* Nb11CrGa6BC5 (space group Pnma): ML-r2SCAN meta-GGA E_form -0.55 eV/atom